# A fitted model's guesses

Within ML-r2SCAN+rVV10 and r2SCAN, LiGeSeS (P21/c) is found to have an electron Fröhlich coupling constant of 1.2. CdSeO4 (P21/c) was studied in ML-r²SCAN, where its electron Fröhlich coupling constant equals 2.2.